Surrogate-model predictions

{"compound": "CaF2", "space_group": "Fm-3m", "system": "complex of a gallium atom occupying a calcium site and a Sc_Ca substitution", "method": "ML-estimated HSE06", "binding energy with the Fermi level at mid-gap [eV]": -0.14}
{"compound": "BeO", "space_group": "P63mc", "system": "interstitial gallium diffusion, wurtzite, charge +1", "method": "surrogate r2SCAN", "energy barrier for diffusion (excluding formation) [eV]": 0.84}